Machine-learning estimates:

With ML-DFT-r2SCAN, we obtain for Sc2Ga in P63/mmc a reflectance at 650 nm of 51.0 %.